Estimated by a model fitted to DFT

ML-estimated r2SCAN+rVV10 predicts that Fd-3m LaMg2(100) on Fm-3m Xe(100) (remark: this method failed a lab check: work of separation) has a work per unit area to separate the interface into two free surfaces of 0.17 J/m2. ML-estimated r2SCAN+rVV10 predicts that Ag(100) on ZnGeP₂(100) (remark: this method failed a lab check: work of separation) has a work per unit area to separate the interface into two free surfaces of 1.24 J/m2. ML-estimated r2SCAN+rVV10 gives Ta₂B(101) on FeP₂(001) (remark: this method failed a lab check: work of separation) a work per unit area to separate the interface into two free surfaces of 4.24 J/m2. ML-estimated r2SCAN+rVV10 gives Fd-3m LiZn(111) on Fm-3m GdSb(100) a work per unit area to separate the interface into two free surfaces of 1.23 J/m2. ML-estimated r2SCAN+rVV10 gives Cu₂CdSnTe₄(001) on Ba₂CaWO₆(110) a work per unit area to separate the interface into two free surfaces of 0.98 J/m2. ML-estimated r2SCAN+rVV10 gives C2/m Sc2Si2O7(010) on P42/mnm NiF2(100) a work per unit area to separate the interface into two free surfaces of 1.01 J/m2. ML-estimated r2SCAN+rVV10 predicts that F-43m InP(110) on I4/mmm Bi2O2Te(112) has a work per unit area to separate the interface into two free surfaces of 0.71 J/m2. ML-estimated r2SCAN+rVV10 gives MgBe₂N₂(0001) on rhombohedral Ga₂O₃(0001) a work per unit area to separate the interface into two free surfaces of 2.53 J/m2. ML-estimated r2SCAN+rVV10 predicts that P-6m2 GaSe(0001) on I-42d ZnSiAs2(110) has a work per unit area to separate the interface into two free surfaces of 0.2 J/m2. ML-estimated r2SCAN+rVV10 gives ZrW₂(110) on RbLaS₂(101̄4) (remark: this method failed a lab check: work of separation) a work per unit area to separate the interface into two free surfaces of 1.66 J/m2. ML-estimated r2SCAN+rVV10 predicts that CaMg₂Sb₂(0001) on AgLaOS(102) has a work per unit area to separate the interface into two free surfaces of 0.95 J/m2. ML-estimated r2SCAN+rVV10 gives AuZn(110) on 1T'-MoTe₂(001) a work per unit area to separate the interface into two free surfaces of 0.65 J/m2.